amorphous Si6As94 / ML-r2SCAN+D3 (remark: a learned potential made the glass) / estimated Eg excluding tail states: 1.42 eV
non-crystalline Sc0.37Al0.34Si0.15Mg0.14O0.986N0.346 / ML-DFT-HSE06 (remark: a learned potential made the glass) / estimated Eg including tail states: 4.06 eV